| crystal | symmetry | method | result |
|---|---|---|---|
| Ge₄Mn₇Se₆Sn₄Zn₇ | C2/m, monoclinic | ML-DFT-r2SCAN | ΔEf with SOC -0.33 eV atom⁻¹ |
| AgSnTe₃Y | Pnma, orthorhombic | ML-r2SCAN shifted to the HSE06 gap | birefringence in the long-wavelength limit 0.171 |